Estimates, from a fitted model

For each compound: ML-estimated band gap [eV]; ML-estimated coefficient of linear thermal expansion [ppm/K]; ML-estimated Hill shear modulus [GPa]; ML-estimated volume per atom [Å³/atom]
K₂ReF₉ (P6̄2m), 3.55, 33, 9, 15.17
Ga0.2B0.8N, 5.50, 3.7, 180, 7.88
TaN₀.₉₅Nb₀.₀₅O, 2.24, 5.4, 130, 10.85
TaO₁.₈₈B₀.₁₂ (C2/m), 0.55, 6.1, 90, 11.92
CsErGeS₄, 3.19, 17, 14, 27.2
K₆MgSnSSe₅, 2.55, 26, 10, 31.6
Sr3LiRu2O9, 1.13, 14, 49, 12.40
Ta₂Tl₄Te₁₁, 0.48, 19, 10, 32.6
Lu₂NiS₄, 1.20, 11, 36, 20.0
Na2CdGe3Se8, 2.33, 15, 11, 26.9
HfSeO (P4/nmm), 2.22, 8, 61, 16.09
K₀.₆Rb₁.₄S, 2.84, 30, 8, 36.0
Tl₄PbSe₁.₅S₁.₅, 0.55, 20, 14, 28.7
TlSr2BBr2O3, 4.36, 20, 14, 22.7
Tl₂Ge(SiS₃)₂, 2.54, 17, 12, 25.0
Sn₂SbS₁.₈₈Se₀.₁₂I₃, 1.60, 22, 10, 32.9
Sr₂PWO₆, 1.71, 9, 46, 13.52
Li0.82Zn0.1Ga0.18Ge1.9N3, 3.64, 6.3, 90, 11.45
Br₂MoO₈, 3.37, 38, 14, 15.19
Al₀.₇La₀.₃As₀.₂₈Sb₀.₇₂, 0.50, 10, 32, 26.9
BaPd(VO₄)₂, 1.52, 8, 28, 14.62
MgHg₃(SCl₂)₂, 2.72, 28, 11, 25.3
Na₆Te₂SnZnO₁₀, 3.66, 22, 28, 13.81
Sr₀.₈Ca₀.₂TiO₃, 3.27, 11, 110, 11.79